Within ML-r²SCAN, the Zr$_2$Lu$_2$O$_7$(100) surface (C2/m, No. 12) (from the bulk band edges) is found to have an ionization potential of 6.6 eV.

amorphous 25.8Ta$_2$O$_5$·39TiO$_2$·35.2ZrO$_2$ was studied in ML-r²SCAN (remark: a learned potential made the glass), where its static relative permittivity ε$_r$ equals 23.